{"formula": "Sr2MoAuN", "sg": "#123", "xc": "ML-DFT (r2SCAN)", "stiffness coefficient c66 [GPa]": 27.0}
{"formula": "C8H8I4N4Zn", "sg": "#63", "xc": "ML-r²SCAN+rVV10", "effective electron mass in the c direction [m_e]": 2.31}
{"formula": "Ca2SbF", "sg": "#166", "xc": "ML-r²SCAN+rVV10 shifted to the HSE06 gap", "n_c(589 nm)": 3.10}
{"formula": "Co7AlN2", "sg": "#225", "xc": "ML-DFT (r2SCAN)", "net magnetic moment μ [μB per atom]": 1.041}
{"formula": "Sr3ErRu2S6O3", "sg": "#143", "xc": "ML-DFT (r2SCAN)", "stiffness coefficient c13 [GPa]": 39}
{"formula": "CaRuIn6", "sg": "P4/mmm", "xc": "ML-DFT (r2SCAN)", "B/G": 2.67}
{"formula": "Hf2ZrAl", "sg": "P4/mmm", "xc": "ML-DFT (r2SCAN)", "optical absorption per unit volume of a small spherical particle in water between 700 and 1350 nm [μm²/μm³]": 3.89}
{"formula": "Ga9GeOs3I2", "sg": "#87", "xc": "ML-r²SCAN shifted to the HSE06 gap with spin–orbit coupling", "static index of refraction (electronic only)": 3.75}